A fitted model's guesses for known or invented materials (not calculations).

1. PtV3N2 (P4/nmm), (001) surface: ML-RPBE adsorption energy of OH by RPBE 0.44 eV